ML-r2SCANh gives Bi2Cr3O18Rh3Sb4 in No. 146 (remark: without LO-TO splitting) a maximum zone-center phonon frequency (no LO-TO splitting) of 713 cm⁻¹.

ML-r2SCAN gives As4BeMgSi2 in No. 82 (remark: without LO-TO splitting) a maximum zone-center phonon frequency (no LO-TO splitting) of 465 cm⁻¹.